{"compound": "SrFeAs2O7", "space_group": "P21/c", "method": "ML-r2SCAN+U, with HSE06's ε∞", "static dielectric constant κ": 8.3}
{"compound": "amorphous Ta43Si38Ti12Ga7 oxide", "method": "ML-r2SCAN+rVV10", "remark": "a learned potential made the glass", "formation energy [eV per atom]": -2.97}
{"compound": "Pd–In₂AsP(001) interface", "method": "ML-r²SCAN", "interfacial energy per unit area (γ_int) [J m-2]": -1.52}
{"compound": "Cs4Ba2SiAs4", "space_group": "Cc", "method": "ML-HSE", "estimated VBM–CBM gap [eV]": 1.31}
{"compound": "(103) dibarium titanate surface", "space_group": "I4/mmm, #139", "system": "from the bulk band edges", "method": "ML-HSE", "IP [eV]": 5.78}
{"compound": "glassy H₂₅Lu₂₅Ta₅₀ (2.465 g/cc)", "method": "ML-r²SCAN", "remark": "a learned potential made the glass", "static dielectric constant": 16.7}
{"compound": "Tc3Ni on amorphous HfO2", "method": "ML-r²SCAN", "remark": "a learned potential made the glass; this method failed a lab check", "eWF [eV]": 4.17}
{"compound": "Rh5 Y1 Zn4", "space_group": "P4/mmm, #123", "method": "ML-r²SCAN", "heat of formation [eV per atom]": -0.54}
{"compound": "Cr1 Hf1 O7 Ti1", "space_group": "P3̄, #147", "method": "ML-r²SCAN", "CBM effective mass [mₑ]": 2.9}
{"compound": "amorphous Ge26S11Si7Se56", "method": "an ML model of a learned potential", "density [g/cm³]": 3.67}
{"compound": "Ba1 Bi1 Li1 Se3", "space_group": "P2₁/m, #11", "method": "ML-HSE", "estimated VBM–CBM gap [eV]": 2.12}
{"compound": "TbAgS2", "space_group": "P212121", "system": "(101) surface, from the bulk band edges", "method": "ML-HSE", "remark": "4f levels left out", "IP [eV]": 6.17}
{"compound": "Ba1 Ge1 O8 V2", "space_group": "P3̄m1, #164", "method": "ML-HSE", "estimated VBM–CBM gap [eV]": 4.70}
{"compound": "Hf1 O15 Pb5 Si4", "space_group": "P1, #1", "method": "ML-r²SCAN", "CBM effective mass [mₑ]": 0.73}
{"compound": "(121) In1 Pt1 Sr1 surface", "space_group": "Pnma, #62", "method": "ML-r2SCAN+rVV10", "work function [eV]": 3.28}
{"compound": "Cr12 H20 N4 O12 P4", "space_group": "P6₃mc, #186", "method": "ML-r2SCAN+rVV10", "CBM effective mass [mₑ]": 2.76}